Estimated by a model fitted to DFT

Calculations on hexagonal V2AlC (0001)/Heusler Co2MnGe (110) with surrogate r²SCAN+rVV10 yield an interface separation energy of 5.15 J/m².